Rough figures, taken from calculations and perturbed at random.

Turning to As-vacancy-assisted migration of As-site Te in zinc-blende AlAs (F-43m, 2+ charge state) (remark: The guest and the vacancy have formal charges of one sign, so they may repel, and be kept together only by the definition), the approximate DFT-HSE06 migration barrier (in all three dimensions) amounts to 2.69 eV.
Result for a pair made of substitutional Sr on the Hf site and substitutional F on the O site in ZrHfO4 (Pc, alloy with ordered site occupancy), approximate DFT-HSE06 level, transition level above valence band (-1/-3): 5.3 eV.
Within the approximate DFT-r2SCAN approximation, the binding energy (positive if they attract) (C_O(+3) + Mg_Al(-1) → C_O–Mg_Al(+2)) for C on O's site next to Mg on Al's site in alpha-Al2O3 (R-3c) takes the value 1.53 eV.
For Au-vacancy-assisted migration of Au-site Cu in fcc Au (Fm-3m), the approximate DFT-r2SCAN activation energy of diffusion is 1.08 eV.
The value we adopt for the approximate r2SCAN+rVV10 with HSE06 band edges electron barrier from the lower sheet into the upper of PbO on Ca(OH)2 is -0.81 eV.
The approximate r2SCAN (VASP, relaxed) number for the shift of the electron barrier of S for Si in the film (site 5, with 6 Ti and 2 Si as neighbours) at a contact of amorphous Ti0.50Si0.50 on Si, wide sample 4 is about -0.05 eV.
We report the approximate DFT-r2SCAN transition level above valence band (+2/+1) for a pair made of a vacant O site and substitutional F on the O site in rhombohedral AlLaO3 as 2.65 eV.
The approximate DFT-r2SCAN functional places the lowest energy found relative to the nearest pair (charge -1, 3.96 Å apart) for a pair made of a vacant S site and substitutional Ta on the W site in 2H-WS2 at 0.12 eV.
Approximate DFT-r2SCAN | the amorphous HfO2/crystalline HfTiC2 interface, with 7 interfacial O atoms per nm² (remark: a learned potential made the glass) | unrelaxed work of separation | about 3.28 J/m²
[approximate DFT-HSE06] The partition energy (inside In0.5Ga0.5As less inside InP) for Ga- or In-site Mn at the In0.5Ga0.5As-on-InP(001) interface (2D concentration of 1.43×10¹⁴ atoms per cm²) is -0.16 eV.
For reference, the approximate r2SCAN+rVV10 with HSE06 band edges hole barrier from the lower sheet into the upper for monolayer HfSe2 stacked on monolayer PtTeSe (remark: this method failed a lab check: barrier for holes) is -0.2 eV.
